Surrogate-model predictions for real and hypothetical materials:

Calculations on tetragonal Y3Ag2Au (P4/mmm) with ML-r²SCAN yield a Re ε_r at 633 nm wavelength of -4.2.

Calculations on tetragonal MgCo4Si4 (P4_2/nmc) with ML-r²SCAN yield a Re ε_r at 633 nm wavelength of 4.8.

With ML-r²SCAN, we obtain for orthorhombic La2NiC4 (Ibam) a Re ε_r at 633 nm wavelength of 1.6.

With ML-r²SCAN, we obtain for tetragonal La4Si2C5 (P4mm) a Re ε_r at 633 nm wavelength of 4.8.

With ML-r²SCAN, we obtain for cubic Ru2TaIn (Fm-3m) a Re ε_r at 633 nm wavelength of 23.7.

Calculations on orthorhombic CaLa3Si2 (Pmc2_1) with ML-r²SCAN yield a Re ε_r at 633 nm wavelength of 3.9.

With ML-r²SCAN, we obtain for trigonal Ba4Sr2Ge7Au15 (P-31m) a Re ε_r at 633 nm wavelength of -0.1.

Calculations on orthorhombic La3Cu2Au3 (Cmcm) with ML-r²SCAN yield a Re ε_r at 633 nm wavelength of -8.7.

With ML-r²SCAN, we obtain for orthorhombic LaRh2Sn (Pnma) a Re ε_r at 633 nm wavelength of 1.0.

With ML-r²SCAN, we obtain for Sc4Ru3Al (R-3m) a Re ε_r at 633 nm wavelength of -0.4.

With ML-r²SCAN, we obtain for monoclinic TiAu8Zn2 (C2/m) a Re ε_r at 633 nm wavelength of -7.7.

Calculations on Mg2V12ZnIr15 (P4/mmm) with ML-r²SCAN yield a Re ε_r at 633 nm wavelength of 5.3.

Calculations on monoclinic AgZnAl4 (C2/m) with ML-r²SCAN yield a Re ε_r at 633 nm wavelength of -33.4.

With ML-r²SCAN, we obtain for Ir5Si (Cm) a Re ε_r at 633 nm wavelength of -4.7.

Calculations on tetragonal Ba4Ag8GeSb4P3 (P4/nmm) with ML-r2SCAN+rVV10 yield a Re ε_r at 633 nm wavelength of 5.7.

Calculations on tetragonal LaZrNbIr2 (I-4m2) with ML-r²SCAN yield a Re ε_r at 633 nm wavelength of 3.1.

With ML-r²SCAN, we obtain for ZnCo2 (Cmcm) a Re ε_r at 633 nm wavelength of -7.9.

Calculations on tetragonal Mg6Zr4GaAg6 (P4/mmm) with ML-r²SCAN yield a Re ε_r at 633 nm wavelength of -4.6.

Calculations on tetragonal Y2Rh4ZnGa3 (P-4m2) with ML-r²SCAN yield a Re ε_r at 633 nm wavelength of -3.6.

Calculations on monoclinic Sr2Ag2S (C2/c) with ML-r²SCAN yield a Re ε_r at 633 nm wavelength of -1.5.

Calculations on rhombohedral Y24Si5Ge8Pt35 (R-3m) with ML-r²SCAN yield a Re ε_r at 633 nm wavelength of 0.7.

Calculations on Sc2TaRu3 (Cmmm) with ML-r²SCAN yield a Re ε_r at 633 nm wavelength of 8.6.

Calculations on rhombohedral SrGaSi7Bi2Pt4 (R3c) with ML-r²SCAN yield a Re ε_r at 633 nm wavelength of 10.4.

With ML-r²SCAN, we obtain for tetragonal MgPt9Ga2 (P4/mmm) a Re ε_r at 633 nm wavelength of 9.1.